Approximate values from a learned model for possibly hypothetical materials (not calculations)

We ran ML-r2SCAN+rVV10 on ScAg2Mn3Te6 [C2/m] and found that its cohesive energy is 3.56 eV/atom.
When HfCo3TcNi4Pt3Rh4 [F-43m, #216] is calculated with ML-r2SCAN, the cohesive energy is 5.47 eV/atom.
We ran ML-r2SCAN on BaSrCu2O4 [Cc, #9] and found that its cohesive energy is 4.70 eV/atom.
We ran ML-r2SCAN on Ca12Al6Pd6Au13 [R-3m, #166] and found that its cohesive energy is 3.92 eV/atom.
When VFe2Al3 [P-3m1] is calculated with ML-r2SCAN, the cohesive energy is 4.38 eV/atom.
We ran ML-r2SCAN on La2Ga3SiGe2 [Pc] and found that its cohesive energy is 4.20 eV/atom.
When Ba2IrGa [R3m, #160] is calculated with ML-r2SCAN+rVV10, the cohesive energy is 4.21 eV/atom.
We ran ML-r2SCAN on YIr2AlB [Cmcm] and found that its cohesive energy is 6.51 eV/atom.
We ran ML-r2SCAN on CoAg4Hg16Ir [C2/m, #12] and found that its cohesive energy is 1.67 eV/atom.
We ran ML-r2SCAN+rVV10 on C12H20WN10O6 [P-1] and found that its cohesive energy is 4.69 eV/atom.
We ran ML-r2SCAN on BaNb3 [P63/mmc, #194] and found that its cohesive energy is 4.92 eV/atom.
When CaAg11 [I41/amd, #141] is calculated with ML-r2SCAN, the cohesive energy is 2.87 eV/atom.
We ran ML-r2SCAN on CaMg3Ga2 [C2/m, #12] and found that its cohesive energy is 2.41 eV/atom.
We ran ML-r2SCAN on Sc2GaMn3 [C2, #5] and found that its cohesive energy is 3.74 eV/atom.
We ran ML-r2SCAN on MgYReN4 [Pnma, #62] and found that its cohesive energy is 5.65 eV/atom.
We ran ML-r2SCAN on Ba2Ag2Zn15 [R-3m] and found that its cohesive energy is 1.83 eV/atom.